# Neural-network predictions for real and hypothetical materials (not first-principles results)

| crystal | symmetry | theory | static dielectric constant |
|---|---|---|---|
| Sn4O(PO4)2 | P21/c | ML-r2SCAN | 10.4 |
| Sc₂Ta₃InO₁₂ | P2₁/m | ML-r2SCAN | 41.0 |
| PbAgSeF | P4/nmm | ML-r2SCAN | 74 |
| InTaS₄ | P2₁/c | ML-r2SCAN and r2SCAN+rVV10 | 43.1 |
| Ba₂Zr₃O₈ | P6₃mc | ML-r2SCAN | 17.7 |
| Li₄CrAsO₆ | C2 | ML-r2SCAN+U and HSE06 | 13.2 |
| SrGaPO | P63mc | ML-r2SCAN | 11.6 |
| Cr₁₀In₂Ge₅S₂₂ | P4₃22 | ML-r2SCAN and r2SCAN+rVV10 | 15.1 |